# Estimates from a network trained on simulations

Task: estimate the ML-r2SCAN+D3 result for amorphous Ge41Si6Te38Se15 (remark: a learned potential made the glass).
Answer: formation energy 0.0 eV/atom

Task: estimate the ML-r2SCAN result for melt-quenched amorphous Si22.1Mg13.1Ti5.7O40.2N18.9 (remark: a learned potential made the glass).
Answer: formation energy -2.3 eV/atom

Q: What does ML-r2SCAN+D3 give for melt-quenched amorphous antimony-selenium-sulfur (19 at.% Sb, 67 at.% Se and 14 at.% S) (remark: a learned potential made the glass)?
A: The formation energy is 0.0 eV/atom.

Q: What does ML-r2SCAN give for melt-quenched amorphous Si17.8Sc12.6Al9.1O45.4N15.1 (remark: a learned potential made the glass)?
A: The formation energy is -2.7 eV/atom.

Task: estimate the ML-r2SCAN+D3 result for melt-quenched amorphous arsenic-antimony-tellurium-selenium (21 at.% As, 6 at.% Sb, 33 at.% Te and 40 at.% Se) (remark: a learned potential made the glass).
Answer: formation energy 0.0 eV/atom

Task: estimate the ML-r2SCAN+D3 result for melt-quenched amorphous germanium-arsenic-tellurium-selenium (12 at.% Ge, 15 at.% As, 24 at.% Te and 49 at.% Se) (remark: a learned potential made the glass).
Answer: formation energy 0.0 eV/atom

Task: estimate the ML-r2SCAN result for amorphous Mg76Ti24 oxynitride with 12% N (remark: a learned potential made the glass).
Answer: formation energy -2.6 eV/atom

Task: estimate the ML-r2SCAN result for melt-quenched amorphous Sr-doped SiO2 (12 cation % Sr) (remark: a learned potential made the glass).
Answer: formation energy -3.0 eV/atom

Q: What does ML-r2SCAN give for melt-quenched amorphous Si32.5Al2.6Y2.6O40.4N21.8 (remark: a learned potential made the glass)?
A: The formation energy is -2.2 eV/atom.

Task: estimate the ML-r2SCAN+D3 result for melt-quenched amorphous gallium-tellurium-sulfur (9 at.% Ga, 81 at.% Te and 10 at.% S) (remark: a learned potential made the glass).
Answer: formation energy 0.0 eV/atom

Q: What does ML-r2SCAN give for melt-quenched amorphous Al-La-Si-O (cation ratio Al:La:Si = 42:37:21) (remark: a learned potential made the glass)?
A: The formation energy is -3.3 eV/atom.

Task: estimate the ML-r2SCAN+D3 result for melt-quenched amorphous germanium-silicon-arsenic-sulfur (3 at.% Ge, 23 at.% Si, 44 at.% As and 30 at.% S) (remark: a learned potential made the glass).
Answer: formation energy -0.2 eV/atom

Q: What does ML-r2SCAN+D3 give for melt-quenched amorphous gallium-arsenic-sulfur (21 at.% Ga, 34 at.% As and 45 at.% S) (remark: a learned potential made the glass)?
A: The formation energy is -0.3 eV/atom.

Q: What does ML-r2SCAN+D3 give for melt-quenched amorphous germanium-antimony-tellurium-selenium (16 at.% Ge, 23 at.% Sb, 11 at.% Te and 50 at.% Se) (remark: a learned potential made the glass)?
A: The formation energy is -0.1 eV/atom.

Task: estimate the ML-r2SCAN+D3 result for melt-quenched amorphous gallium-germanium-sulfur (10 at.% Ga, 24 at.% Ge and 66 at.% S) (remark: a learned potential made the glass).
Answer: formation energy -0.3 eV/atom

Task: estimate the ML-r2SCAN+D3 result for melt-quenched amorphous gallium-antimony-selenium-sulfur (8 at.% Ga, 36 at.% Sb, 8 at.% Se and 48 at.% S) (remark: a learned potential made the glass).
Answer: formation energy -0.3 eV/atom

Task: estimate the ML-r2SCAN+D3 result for amorphous As19Sb22Si6S42Te11 (remark: a learned potential made the glass).
Answer: formation energy -0.2 eV/atom

Task: estimate the ML-r2SCAN result for melt-quenched amorphous Sc-doped Ta2O5 (19 cation % Sc) (remark: a learned potential made the glass).
Answer: formation energy -2.9 eV/atom

Task: estimate the ML-r2SCAN+D3 result for amorphous Ge41Ga10S36Te13 (remark: a learned potential made the glass).
Answer: formation energy -0.2 eV/atom

Task: estimate the ML-r2SCAN result for melt-quenched amorphous Ta13.4Si10.6Ti10.3O46.7N19.1 (remark: a learned potential made the glass).
Answer: formation energy -2.3 eV/atom

Task: estimate the ML-r2SCAN+D3 result for melt-quenched amorphous germanium-antimony-selenium-sulfur (5 at.% Ge, 13 at.% Sb, 54 at.% Se and 28 at.% S) (remark: a learned potential made the glass).
Answer: formation energy 0.0 eV/atom

Q: What does ML-r2SCAN+D3 give for amorphous Sb13Si6S59Se22 (remark: a learned potential made the glass)?
A: The formation energy is -0.1 eV/atom.

Task: estimate the ML-r2SCAN+D3 result for melt-quenched amorphous gallium-antimony-tellurium-selenium (12 at.% Ga, 11 at.% Sb, 4 at.% Te and 73 at.% Se) (remark: a learned potential made the glass).
Answer: formation energy -0.2 eV/atom

Task: estimate the ML-r2SCAN+D3 result for amorphous Ge17As5Te65Se13 (remark: a learned potential made the glass).
Answer: formation energy 0.0 eV/atom

Q: What does ML-r2SCAN give for amorphous Mg44Sr44Zr8Se4 oxide (remark: a learned potential made the glass)?
A: The formation energy is -2.9 eV/atom.

Q: What does ML-r2SCAN give for silicon titanium oxynitride glass (Ti/(Si+Ti) = 0.07, N/(N+O) = 0.06) (remark: a learned potential made the glass)?
A: The formation energy is -2.8 eV/atom.

Q: What does ML-r2SCAN+D3 give for melt-quenched amorphous gallium-tellurium-selenium (14 at.% Ga, 55 at.% Te and 31 at.% Se) (remark: a learned potential made the glass)?
A: The formation energy is -0.1 eV/atom.

Q: What does ML-r2SCAN+D3 give for melt-quenched amorphous germanium-silicon-sulfur (6 at.% Ge, 43 at.% Si and 51 at.% S) (remark: a learned potential made the glass)?
A: The formation energy is -0.4 eV/atom.

Q: What does ML-r2SCAN give for amorphous Se oxynitride with 27% N (remark: a learned potential made the glass)?
A: The formation energy is -1.1 eV/atom.

Task: estimate the ML-r2SCAN result for melt-quenched amorphous La13.8Ta11.3Si10.3O54.2N10.3 (remark: a learned potential made the glass).
Answer: formation energy -3.0 eV/atom

Q: What does ML-r2SCAN+D3 give for melt-quenched amorphous tin-antimony-selenium (8 at.% Sn, 28 at.% Sb and 64 at.% Se) (remark: a learned potential made the glass)?
A: The formation energy is -0.2 eV/atom.

Q: What does ML-r2SCAN+D3 give for melt-quenched amorphous germanium-silicon-selenium-sulfur (41 at.% Ge, 21 at.% Si, 23 at.% Se and 15 at.% S) (remark: a learned potential made the glass)?
A: The formation energy is -0.1 eV/atom.